Predictions of a model fitted to DFT (not simulated directly):

ML-HSE06 + SOC gives an In0.25Ga0.75As0.75Sb0.25/MgS0.3125Se0.6875 heterostructure on InP(001) (remark: this method failed a lab check) a barrier height for electrons going from the first layer to the second layer of 0.9 eV.
ML-r2SCAN+rVV10 gives the hexagonal YSi2(10-11)/NiAl(110) interface (remark: this method failed a lab check) a work of separation of 2.2 J m⁻².
ML-r2SCAN meta-GGA gives ZrNb4Ir5 (No. 123) a bulk modulus K of 261 GPa.
ML-r2SCAN meta-GGA predicts that ReOsSi3 (No. 60) (temperature: 300) has an average lattice thermal conductivity κL at 300 K without isotope scattering (Boltzmann transport equation, r2SCAN) of 5 W/m·K.
ML-r2SCAN+rVV10 predicts that the U2FeAl20 (102) surface (No. 121) has a work function of 4.2 eV.
an ML model of a dielectric-dependent hybrid + SOC gives a LaAl0.25Sc0.75O3/Ba0.5Pb0.5SnO3 heterostructure on KTaO3(001) (remark: this method failed a lab check) a barrier height for electrons going from the first layer to the second layer of -3.0 eV.
ML-r2SCAN+rVV10 with HSE06 band edges gives a TiSi2(010) (Fddd)/Na2S(110) Schottky contact (remark: this method failed a lab check) a Schottky barrier Φn of 0.6 eV.
ML-r2SCAN+rVV10 predicts that a-Hf0.82Ta0.11Sr0.07O1.99 (remark: a learned potential made the glass) has a mass density of 9.0 g cm⁻³.